Machine-learning estimates, not calculations

[estimated r²SCAN+rVV10] P-3m1 TiSe2(0001) on R-3m BaTiF6(11-20) (remark: this method failed a lab check: work of separation): work per unit area to separate the interface into two free surfaces = 0.16 J/m²
[estimated r²SCAN+rVV10] Nb₅N₆(101̄0)/GeAsSe(001) junction (remark: this method failed a lab check: work of separation): work per unit area to separate the interface into two free surfaces = 1.66 J/m²
[estimated r²SCAN+rVV10] HfRu(100)/K₂UO₄(001) junction (remark: this method failed a lab check: work of separation): work per unit area to separate the interface into two free surfaces = 1.51 J/m²
[estimated r²SCAN+rVV10] Ba₃P₂O₈(0001)/ScPO₄(110) junction: work per unit area to separate the interface into two free surfaces = 0.62 J/m²
[estimated r²SCAN+rVV10] InTe(110)/CuInO₂(011̄2) junction (remark: this method failed a lab check: work of separation): work per unit area to separate the interface into two free surfaces = 0.87 J/m²
[estimated r²SCAN+rVV10] Zr₅Si₃(0001)/Si(111) junction (remark: this method failed a lab check: work of separation): work per unit area to separate the interface into two free surfaces = 3.3 J/m²
[estimated r²SCAN+rVV10] P21/m HfTe3(001) on P4/nmm LaCuOSe(102) (remark: this method failed a lab check: work of separation): work per unit area to separate the interface into two free surfaces = 0.58 J/m²
[estimated r²SCAN+rVV10] TmAu(110)/Pd₂Ge(101̄0) junction: work per unit area to separate the interface into two free surfaces = 3.02 J/m²
[estimated r²SCAN+rVV10] Ibam SiS2(010) on I-42d ZnCN2(100): work per unit area to separate the interface into two free surfaces = 0.24 J/m²
[estimated r²SCAN+rVV10] ZrW₂(110)/Pt₂B(0001) junction: work per unit area to separate the interface into two free surfaces = 5.06 J/m²
[estimated r²SCAN+rVV10] YB₄(001)/LuMg(100) junction: work per unit area to separate the interface into two free surfaces = 5.52 J/m²
[estimated r²SCAN+rVV10] Fm-3m GdSb(100) on P63/mmc Os(10-10): work per unit area to separate the interface into two free surfaces = 3.17 J/m²
[estimated r²SCAN+rVV10] MnIr(112)/Co₂FeAl(111) junction: work per unit area to separate the interface into two free surfaces = 4.35 J/m²
[estimated r²SCAN+rVV10] WC(112̄0)/Ta₂Si(112) junction: work per unit area to separate the interface into two free surfaces = 5.52 J/m²
[estimated r²SCAN+rVV10] Hf(101̄1)/TmAu(110) junction: work per unit area to separate the interface into two free surfaces = 2.88 J/m²
[estimated r²SCAN+rVV10] Cmcm LaRh(001) on I-42d CuInSe2(110) (remark: this method failed a lab check: work of separation): work per unit area to separate the interface into two free surfaces = 1.86 J/m²